Estimates, from a fitted model

For each compound: ML-estimated bandgap [electron volts]; ML-estimated relative permittivity; ML-estimated volume per atom [Å³]; ML-estimated total thermal conductivity [W/(m K)]
Rb0.9Cs0.1AsSe2: 1.8 11.2 32.2 0.73
TlSbZr2S6: 1.5 34.5 24.8 1.1
BN0.99O0.01: 6.1 6.3 6.47 390
ErNi0.9408Pt0.0192Sb: 0.15 19.2 20.6 3.5
Rb2Co3Se0.1S3.9: 1.2 9.1 22.7 1.6
PCa1.96Mn0.04BiO6 [P-1]: 3.4 12.9 13.92 1.8
AsZn2SbSe5: 1.5 22.0 25.3 0.9
Zn0.63Cd0.37AgPS4: 2.7 9.7 21.1 0.9
Ti1.9Zr0.1O3: 0.31 22.5 10.60 4.0
Lu2Ni0.9Sc0.1MnO6: 1.7 17.7 10.69 2.4
Ge0.1Pb0.9Se0.7S0.3: 0.32 212 27.6 0.9
Rb3AlAs2: 1.3 10.2 35.1 0.9
Mn0.2TePb0.8: 0.46 111 32.0 1.0
GdDy(TaO4)2: 5.1 18.0 12.56 3.0
Ag4SIBr: 1.5 12.2 24.6 0.21
Mg2CuS2F2: 1.7 9.2 14.78 2.4